Estimates from a network trained on simulations for real and hypothetical materials:

* Al2Te3 (space group P42/mnm), (301) surface, from the bulk band edges: ML-HSE06 ionization potential 5.79 eV
* magnesium pyroarsenate (Mg2As2O7) (space group P2_1/c), (011) surface plane, from the bulk band edges: ML-HSE06 ionization potential 8.99 eV
* LaCu2O2 (space group I41/amd), (001) surface, from the bulk band edges: ML-r2SCAN ionization potential 3.78 eV
* lithium cadmium borate (LiCdBO3) (space group P-1), (10-1) surface plane, from the bulk band edges: ML-HSE06 ionization potential 6.87 eV
* Y3CuSiS7 (space group P6_3), (10-10) surface plane, from the bulk band edges: ML-HSE06 ionization potential 6.28 eV
* ordered In0.5Al0.5N (space group I-42d), (101) surface plane, from the bulk band edges: ML-HSE06 ionization potential 5.68 eV
* ThMgPSe2S3 (space group R-3), (10-17) surface plane, from the bulk band edges: ML-HSE06 ionization potential 6.56 eV
* ScGaTe3 (space group Cmc2_1), (010) surface plane, from the bulk band edges: ML-HSE06 ionization potential 5.42 eV
* In2AlAsP2 (space group Cmc21), (110) surface, from the bulk band edges: ML-HSE06 ionization potential 5.59 eV
* SrHfN2 (space group R-3m), (10-11) surface plane, from the bulk band edges: ML-r2SCAN ionization potential 2.11 eV
* Li3Si3Hg3As3P14 (space group I212121), (011) surface, from the bulk band edges: ML-r2SCAN ionization potential 5.19 eV
* C8H26O4Pt2 (space group P-1), (001) surface, from the bulk band edges: ML-r2SCAN+rVV10 ionization potential 4.59 eV
* SrGa4Br7 (space group C2/c), (110) surface plane, from the bulk band edges: ML-r2SCAN ionization potential 5.84 eV
* CsK2Sb2Au3 (space group R-3m), (01-18) surface plane, from the bulk band edges: ML-HSE06 ionization potential 3.50 eV
* GdPaZr6O16 (space group I-4m2), (213) surface plane, from the bulk band edges: ML-r2SCAN ionization potential 6.95 eV
* strontium aluminum tantalate (Sr2AlTaO6) (space group P4/mmm), (001) surface plane, from the bulk band edges: ML-HSE06 ionization potential 5.22 eV
* zinc chromate (ZnCrO4) (space group I4_1/amd), (100) surface plane, from the bulk band edges: ML-HSE06 ionization potential 9.00 eV
* Fe(TeO3)F (space group P2_1/c), (001) surface plane, from the bulk band edges: ML-HSE06 ionization potential 7.30 eV
* Gd2O3 (space group P-3m1), (01-11) surface, from the bulk band edges: ML-HSE06 ionization potential 6.42 eV
* SrFeF6 (space group P-1), (001) surface, from the bulk band edges: ML-HSE06 ionization potential 10.00 eV
* Rb2Zn3SiP4 (space group C222), (001) surface plane, from the bulk band edges: ML-r2SCAN+rVV10 ionization potential 1.72 eV
* GaGeSiP (space group R3m), (11-20) surface plane, from the bulk band edges: ML-HSE06 ionization potential 5.14 eV
* Mn2InCr3S8 (space group R-3m), (10-10) surface plane, from the bulk band edges: ML-r2SCAN ionization potential 6.01 eV
* Zr2SiN4 (space group P63/mmc), (10-12) surface, from the bulk band edges: ML-HSE06 ionization potential 5.02 eV
* NaMnP2O7 (space group P2_1/c), (110) surface plane, from the bulk band edges: ML-r2SCAN+U ionization potential 7.00 eV
* ZnCu2Si4MoO14 (space group Pnma), (011) surface plane, from the bulk band edges: ML-r2SCAN ionization potential 7.57 eV
* Cd8GaP15 (space group P1), (10-2) surface, from the bulk band edges: ML-HSE06 ionization potential 5.23 eV
* ZnBe3Se4 (space group P-43m), (210) surface plane, from the bulk band edges: ML-r2SCAN ionization potential 6.10 eV
* Cu2CdAl3PS5 (space group P-4), (101) surface plane, from the bulk band edges: ML-r2SCAN ionization potential 5.49 eV
* KS6O3NH2Cl2 (space group P-1), (001) surface, from the bulk band edges: ML-r2SCAN+rVV10 ionization potential 6.33 eV
* AgCoO2 (space group R-3m), (11-20) surface, from the bulk band edges: ML-r2SCAN+U ionization potential 5.26 eV
* Sr3Mo2O9 (space group P-1), (010) surface plane, from the bulk band edges: ML-r2SCAN ionization potential 6.52 eV